{"compound": "CoMnWO₆ (cobalt manganese tungsten oxide)", "space_group": "P3̄1c, No. 163", "method": "ML-r²SCAN+U", "incompressibility [GPa]": 164}
{"compound": "BaCa₃Al₄In₄O₁₆", "space_group": "P2₁/c, No. 14", "method": "ML-r2SCAN", "incompressibility [GPa]": 129}